Machine-learning estimates, not calculations

| formula | space group | system | method | remark | transition level (-/3-) above E_v [eV] |
|---|---|---|---|---|---|
| monoclinic hafnium(IV) oxide | #14 | (C_i–In_Hf) defect complex | ML-HSE | shallow levels aren't counted | 3.89 |